{"formula": "AgIn3P2Se2", "sg": "P-4m2", "case": "H interstitial defect", "xc": "ML-HSE06", "remark": "further charges may be stable", "transition level above valence band (+1/0) [eV]": 0.94}
{"formula": "MgBe2N2(10-11) grown on ZnSb(100)", "xc": "ML-r2SCAN+rVV10", "remark": "this method failed a lab check", "work of separation [J/m²]": 0.33}
{"formula": "Fm-3m NaI(100) on Aea2 Si2CN4(100)", "xc": "ML-r2SCAN+rVV10 with HSE06 band edges", "valence offset (film less substrate) [eV]": 0.64}
{"formula": "glassy Sc-doped Al2O3 (4 cation % Sc)", "xc": "an ML model of a learned potential", "density [g/cm³]": 2.98}
{"formula": "glassy Te-Ge-Se (32 at.% Ge and 9 at.% Se, balance Te)", "xc": "ML-r2SCAN+D3", "remark": "a learned potential made the glass", "predicted gap without tail states [eV]": 0.96}
{"formula": "La2MnZnAs2O2(112)", "sg": "P-4m2", "xc": "ML-RPBE", "adsorption energy of H by RPBE [eV]": 0.24}
{"formula": "Cu4Au3Al2", "sg": "R-3m", "xc": "ML-r2SCAN", "phonon-limited resistivity at 300 K [μΩ cm]": 7.5}
{"formula": "Cu3Au(111) on Mo-ended Mo3Si(110) (A15 structure)", "xc": "ML-r2SCAN+rVV10", "remark": "this method failed a lab check", "work of separation [J/m²]": 3.58}
{"formula": "Ag", "sg": "Fm-3m", "case": "dilute Rh solute", "xc": "ML-r2SCAN", "heat of solution from its element [eV]": 0.75}
{"formula": "SrEuMoO4", "sg": "Cmcm", "xc": "ML-r2SCAN", "predicted band gap [eV]": 0.00}
{"formula": "BaCaF4", "sg": "P4/mmm", "xc": "ML-r2SCAN", "mean electron mass [m_e]": 0.60}
{"formula": "MgTiAl4B2Se", "sg": "P4/nmm", "case": "pair of Ti_Mg and Mg_Ti antisite defects, charge: 0", "xc": "ML-r2SCAN", "energy to exchange two nearby atoms [eV]": 1.44}
{"formula": "Ta4OTe9I4", "sg": "C2/c", "case": "Ta and I on each other's sites, charge: 0", "xc": "ML-r2SCAN", "energy to exchange two nearby atoms [eV]": 4.46}
{"formula": "glassy Ga-doped Bi2O3 (24 cation % Ga)", "xc": "ML-r2SCAN+rVV10", "remark": "a learned potential made the glass", "density [g/cm³]": 7.76}
{"formula": "PtCu2Ga3", "sg": "P6/mmm", "xc": "ML-r2SCAN", "phonon-limited resistivity at 300 K [μΩ cm]": 13.2}
{"formula": "La0.5Bi0.5Sc0.5In0.5O3/SrHfO3 on NaNbO3(001)", "xc": "an ML model of a dielectric-dependent hybrid + SOC", "remark": "this method failed a lab check", "hole barrier from the first layer into the second [eV]": 1.24}